ML estimates (not simulated directly):

According to ML-r2SCAN, Mg2PtSn2 (space group P-1, No. 2) has a reflectivity for light of wavelength 633 nm of 51.8 %.
At the ML-r²SCAN+rVV10 level, Ba6Co2P (space group C2/m) shows a reflectivity for light of wavelength 633 nm of 37.5 %.
According to ML-r2SCAN, Ca7Zn3Ga18Ni7Sn (space group Cm, No. 8) has a reflectivity for light of wavelength 633 nm of 56.2 %.
At the ML-r²SCAN+rVV10 level, Ba8In3GaSi3GeN4 (space group P21/m, No. 11) shows a reflectivity for light of wavelength 633 nm of 36.4 %.